Surrogate-model predictions for known or invented materials (not first-principles results):

ML-r2SCAN shifted to the HSE06 gap run on Sr2Ag2GaF12 [P-1] finished: n at 589 nm = 1.84
ML-r2SCAN+U shifted to the HSE06 gap run on NaCu3O2 [R-3m] finished: n at 589 nm = 2.50
ML-r2SCAN shifted to the HSE06 gap run on ReGaSi [P4/nmm] finished: n at 589 nm = 4.95
ML-r2SCAN+rVV10 shifted to the HSE06 gap run on Rb2Ag3Br5 [C2/m] finished: n at 589 nm = 1.97
ML-r2SCAN shifted to the HSE06 gap run on LaTa3O9 [Ibam] finished: n at 589 nm = 2.20
ML-r2SCAN+U shifted to the HSE06 gap run on MnCrSbF6 [C2/c] finished: n at 589 nm = 1.74
ML-r2SCAN shifted to the HSE06 gap run on Na2CaMg(PO4)2 [P-3] finished: n at 589 nm = 1.61
ML-r2SCAN+rVV10 shifted to the HSE06 gap run on GePt3S8 [R-3m] finished: n at 589 nm = 3.93